Approximate values from a learned model for possibly hypothetical materials

With an ML model of the study of a defect (r2SCAN, against HSE06's band edges), we obtain for $\mathrm{C_{i}}$ in rhombohedral MgSe$_3$Zr in R3c (remark: further charges may be stable) a defect's formation energy in mid-gap, under the growth that favours it of 3.75 eV.

With ML-r²SCAN, we obtain for monoclinic AsHfORu in P2$_1$/m a bulk modulus of 154 GPa.

With ML-r²SCAN, we obtain for the (100) face of tetragonal Ce$_5$In$_5$S$_{14}$ in P$\bar{4}$2m a work function of 4.34 eV.

With ML-r2SCAN+rVV10, we obtain for orthorhombic Ir$_3$Si$_4$(100)/cubic calcium sulfide (100) (remark: this method failed a lab check) a work of separation of 1.05 J/m².

With ML-r2SCAN+rVV10, we obtain for amorphous silicon zinc zirconium oxide (Si$_{0.52}$Zn$_{0.4}$Zr$_{0.08}$O$_{1.6}$) (remark: a learned potential made the glass) a density of 3.55 g/cm³.

With ML-r²SCAN, we obtain for amorphous GeYTaON (21.3 at.% Ge, 13.3 at.% Y, 3.4 at.% Ta, 43.3 at.% O and 18.6 at.% N) (remark: a learned potential made the glass) an estimated gap with tail states of 3.02 eV.

Calculations on amorphous SiAlCaON (35 at.% Si, 3.7 at.% Al, 2.5 at.% Ca, 20.6 at.% O and 38.3 at.% N) with ML-r2SCAN with HSE06's shift (remark: a learned potential made the glass; this method failed a lab check) yield an estimated Tauc gap of 4.92 eV.

Calculations on monoclinic As$_2$PdSe$_3$Y$_6$ in C2/m with ML-r²SCAN yield a bulk modulus of 77 GPa.

With ML-r2SCAN+rVV10 with HSE06 band edges, we obtain for a hexagonal niobium diselenide (0001)/tetragonal Zr$_3$GeO$_8$(001) stack (remark: this method failed a lab check) an electron barrier of 2.87 eV.

Calculations on RbY(SO3)Cl2 in P21/c with ML-r²SCAN yield a bulk modulus of 23.9 GPa.

With ML-r2SCAN+rVV10, we obtain for La8Te3Pd6S15 in P31m a mean electron mass of 0.78 electron masses.

Calculations on YLuO3/K0.5Ag0.5TaO3 on PbSnO3(001) with an ML model of a dielectric-dependent hybrid + SOC (remark: this method failed a lab check) yield a hole barrier from the first layer into the second of 0.07 eV.

Calculations on trigonal silicon nitride (10$\bar{1}$0)/cubic lead titanate (100) with ML-r2SCAN+rVV10 (remark: this method failed a lab check) yield a work of separation of 2.61 J/m².

With ML-r2SCAN+rVV10, we obtain for bilayer SnBi$_2$Se$_4$ (remark: this method failed a lab check) a work of separation of 0.297 J/m².

Calculations on rhombohedral MgPSe$_3$(0001)/perovskite calcium stannate (001) with ML-r2SCAN+rVV10 (remark: this method failed a lab check) yield a work of separation of 0.34 J/m².

With ML-r2SCAN+rVV10, we obtain for Pb3Bi4O12 in P-1 an energy of formation of -1.17 eV per atom.

Calculations on barium diffusing interstitially in trigonal BaCo$_2$P$_2$ in P3$_2$21 (ion charge: 3, path: the easiest) with ML-HSE06 on a learned potential's paths yield a migration barrier of 0.72 eV.

With ML-r²SCAN, we obtain for orthorhombic FGeLaN$_2$ in Ibca a static permittivity of 21.4.

With ML-r²SCAN, we obtain for GaPO4 in C2221 a static permittivity of 4.87.

With ML-r2SCAN+rVV10 with HSE06 band edges, we obtain for a rhombohedral MgAl$_2$Se$_4$(0001)/orthorhombic tin sesquisulfide (101) junction a valence offset (film less substrate) of -0.34 eV.

With ML-r²SCAN, we obtain for tetragonal Al$_4$Rh$_5$W in P4/mmm an energy of formation of -0.94 eV per atom.

Calculations on triclinic MnN$_8$ThU$_3$ in P$\bar{1}$ with ML-HSE06 yield an estimated band gap of 1.57 eV.

With ML-r2SCAN with HSE06 band edges, we obtain for Si on P's site in BeGeP2 in I-42d (remark: further charges may be stable) a transition level above valence band (0/-1) of 0.42 eV.

Calculations on the potassium niobate/Sr$_{0.5}$Pb$_{0.5}$Hf$_{0.75}$Sn$_{0.25}$O$_3$ interface on a (001) BaHf$_{0.25}$Ti$_{0.75}$O$_3$ substrate with an ML model of a dielectric-dependent hybrid + SOC (remark: this method failed a lab check) yield an electron barrier from the first layer into the second of 2.05 eV.